Machine-learning estimates, not calculations

compound & symmetry & system & method & result \\
\hline
fluorite-type CoSi2 & - & S on Si moving with a neighbouring V_Si & estimated r2SCAN & rate-limiting migration barrier 1.99 eV \\
MgO & Fm-3m & Ge hopping via vacancies, rock-salt, on Mg's site, paired with a vacancy of Mg, charge 0 & ML-estimated HSE06 & migration energy 2.57 eV \\
bixbyite Sc2O3 & - & Pt(i) [+2] & ML-estimated r2SCAN & migration energy 1.79 eV \\
Ge & - & interstitial Ru [+3], diamond-cubic & ML-r2SCAN & migration barrier 0.98 eV \\
InP & - & He interstitial with charge +2, zinc-blende & ML-predicted r2SCAN & long-range migration barrier 1.03 eV \\
SiC & - & interstitial Co atoms in charge state +1, 4H & surrogate r2SCAN & migration enthalpy 2.19 eV \\
LiTaO3 & R3c & Br_O–V_O pair in charge state +1, rhombohedral & estimated HSE06 & rate-limiting migration barrier 3.41 eV \\
bulk 2H-MoS$_2$ & - & migration of the vanadium interstitial, q = +3 & estimated DFT-r2SCAN & migration barrier 1.36 eV \\
SiGe & F-43m & diffusing Ni interstitials in the +1 charge state, ordered zinc-blende & estimated r2SCAN & long-range migration barrier 0.31 eV \\
Si2N2O & Cmc21 & migration of interstitial Mn, orthorhombic, charge +1 & ML-predicted HSE06 & diffusion barrier 0.32 eV \\
La2O3 & - & Na(La) diffusing via V(La) with charge -5, hexagonal & estimated HSE06 & migration barrier 1.66 eV \\
GeO2 & - & C in interstitial configuration, q = 0, α-quartz & surrogate r2SCAN & long-range migration barrier 2.2 eV \\
ZnTe & F-43m & Ga atom at an interstitial site [+3], zinc-blende & ML-r2SCAN & migration barrier 0.99 eV \\
ZrO2 & P21/c & interstitial Ru with charge +3, monoclinic & ML-estimated r2SCAN & migration energy 3.06 eV \\
HfO2 & Pca21 & S(i) in the 0 charge state, polar orthorhombic & surrogate r2SCAN & kinetic barrier to long-range diffusion 1 eV \\
Ga2O3 & C2/m & interstitial bismuth diffusion, β-phase, charge +3 & surrogate r2SCAN & migration barrier 1.16 eV \\